Surrogate-model predictions for possibly hypothetical materials (not first-principles results):

Q: What does ML-r2SCAN+rVV10 with HSE06 band edges give for Im-3m Mo(100) on Fm-3m Li2S(110) (remark: this method failed a lab check)?
A: The n-type barrier height is 1.04 eV.

Task: estimate the ML-r2SCAN+rVV10 with HSE06 band edges result for the CuAl(11-2) (C2/m)/Bi2O3(10-1) (P2_1/c) contact (remark: this method failed a lab check).
Answer: n-type barrier height 0.86 eV

Q: What does ML-r2SCAN+rVV10 with HSE06 band edges give for Pnma TiSi(001) on Fm-3m LiH(100) (remark: this method failed a lab check)?
A: The n-type barrier height is 1.42 eV.

Task: estimate the ML-r2SCAN+rVV10 with HSE06 band edges result for the PdGa(111) (P2_13)/InBr(010) (Cmcm) contact (remark: this method failed a lab check).
Answer: n-type barrier height 0.78 eV

Task: estimate the ML-r2SCAN+rVV10 with HSE06 band edges result for the Ag(111) (Fm-3m)/Rb2HgO2(110) (I4/mmm) contact (remark: this method failed a lab check).
Answer: n-type barrier height 0.95 eV

Q: What does ML-r2SCAN+rVV10 with HSE06 band edges give for the CuAl2(110) (I4/mcm)/Sr2Si(001) (Pnma) contact (remark: this method failed a lab check)?
A: The n-type barrier height is 0.38 eV.

Task: estimate the ML-r2SCAN+rVV10 with HSE06 band edges result for the Hf(0001) (P6_3/mmc)/PbSe(100) (Fm-3m) contact (remark: this method failed a lab check).
Answer: n-type barrier height -0.01 eV

Q: What does ML-r2SCAN+rVV10 with HSE06 band edges give for the RuO2(100) (P4_2/mnm)/KLaTe2(0001) (R-3m) contact (remark: this method failed a lab check)?
A: The n-type barrier height is 2.14 eV.

Task: estimate the ML-r2SCAN+rVV10 with HSE06 band edges result for the PdCoO2(01-12) (R-3m)/MgS(100) (Fm-3m) contact (remark: this method failed a lab check).
Answer: n-type barrier height 2.19 eV

Task: estimate the ML-r2SCAN+rVV10 with HSE06 band edges result for the TiN(100) (Fm-3m)/Ge3N4(10-10) (P31c) contact (remark: this method failed a lab check).
Answer: n-type barrier height 1.62 eV

Task: estimate the ML-r2SCAN+rVV10 with HSE06 band edges result for Fm-3m Pt(111) on P-62m CaP(10-10) (remark: this method failed a lab check).
Answer: n-type barrier height 0.49 eV

Task: estimate the ML-r2SCAN+rVV10 with HSE06 band edges result for the Pd7Se4(010) (P2_12_12)/Ga2O3(100) (C2/m) contact (remark: this method failed a lab check).
Answer: n-type barrier height 0.76 eV

Task: estimate the ML-r2SCAN+rVV10 with HSE06 band edges result for P63/mmc Tb(0001) on P4/nmm LaSF(001), fit 2 (remark: this method failed a lab check; 4f levels left out).
Answer: n-type barrier height -0.39 eV

Q: What does ML-r2SCAN+rVV10 with HSE06 band edges give for the ThRh3(111) (Pm-3m)/SnTi2O6(100) (C2/c) contact (remark: this method failed a lab check)?
A: The n-type barrier height is 0.50 eV.

Q: What does ML-r2SCAN+rVV10 with HSE06 band edges give for the W2C(010) (Pbcn)/In2Si2O7(110) (C2/m) contact (remark: this method failed a lab check)?
A: The n-type barrier height is 0.51 eV.

Q: What does ML-r2SCAN+rVV10 with HSE06 band edges give for P63/mmc Ti2InN(0001) on Fm-3m NaI(100) (remark: this method failed a lab check)?
A: The n-type barrier height is 0.52 eV.